About these data: all values are estimated by a machine-learned model of the named method and are neither calculated nor measured. Some random noise has been added.

If ML-r2SCAN meta-GGA is used for the Te_Si substitutional defect in the interfacial region of Hf3Ge2 (U3Si2 type)/Si (001) (remark: an idealized interface), the resulting best-site segregation energy is about -1.80 eV.
Note that the ML-r2SCAN meta-GGA interface segregation energy (lowest-energy interface site minus semiconductor bulk site) for Ga at a site normally held by Si sitting between the ZrIr3 film and the Si (111) surface (remark: an idealized interface) is -0.75 eV.
The ML-r2SCAN meta-GGA number for the segregation energy (best interface site versus semiconductor bulk, negative values favour pile-up) of C occupying one Ge site where NbB2 meets Ge (001) (remark: an idealized interface) is -2.0 eV.
With exchange and correlation described by ML-r2SCAN meta-GGA, the best-site segregation energy (interface minus semiconductor interior) for Ge on the Si sublattice sitting between the a-Si0.7Ge0.3O2 film and the Si (001) surface (remark: an idealized interface; a learned potential made the glass) is about -0.01 eV.
Method: ML-r2SCAN meta-GGA; property: segregation energy; structure: the Al_i defect at the plane of contact between LaSn3 and Si (001) (remark: an idealized interface); value: -2.2 eV.
With the ML-r2SCAN meta-GGA functional, the segregation energy (energy change on moving the dopant from inside the semiconductor to its most stable interface site) for a single As atom replacing Si at the boundary between Si (001) and a film of Hf4CuSi4 (remark: an idealized interface) works out to -0.8 eV.
For the segregation energy for the K/Si (001) heterointerface hosting one Zn atom in an interstitial position (remark: an idealized interface), the ML-r2SCAN meta-GGA value is -1.75 eV.
Next is interstitial Ti at the Ru/Ge (110) interface (remark: an idealized interface), where ML-r2SCAN meta-GGA puts the interfacial segregation energy (energy at the preferred interface site, taking the semiconductor interior as zero) at about -2.9 eV.
For the AuCu/Si (001) heterointerface hosting W at an interstitial site (remark: an idealized interface), the interfacial dopant segregation energy expected from ML-r2SCAN meta-GGA is -1.7 eV.
Going by ML-r2SCAN meta-GGA, the interfacial segregation energy for the LaGe/Ge (001) heterointerface hosting the N_Ge substitutional defect (remark: an idealized interface) should be about -3.0 eV.
The energy of segregation (dopant at the optimal interface site minus dopant in the semiconductor) that ML-r2SCAN meta-GGA assigns to Si occupying one Ge site at an interface site in the Pd/Ge (001) stack (remark: an idealized interface) is 0.1 eV.
If ML-r2SCAN meta-GGA is used for the Se_Si substitutional defect located at the Si (111)/Pt2Ge boundary (remark: an idealized interface), the resulting segregation energy is about -1.79 eV.
[ML-r2SCAN meta-GGA] The interfacial segregation energy for Zr2Cu on Si (111) with interstitial Zn at the interface (remark: an idealized interface) is -2.3 eV.
Within the ML-r2SCAN meta-GGA approximation, the interfacial dopant segregation energy for As at a site normally held by Ge in the interfacial region of Sr/Ge (111) (remark: an idealized interface) takes the value -1.1 eV.
In the ML-r2SCAN meta-GGA description of the As_Si substitutional defect at the junction of Zr2Cu and Si (111) (remark: an idealized interface), the segregation energy (minimum dopant energy over interface sites minus its energy within the semiconductor) is -0.7 eV.
The short answer is that the ML-r2SCAN meta-GGA interfacial segregation energy for Pt at an interstitial site at an interface site in the V (bcc)/Ge (001) stack (remark: an idealized interface) is -3.0 eV.
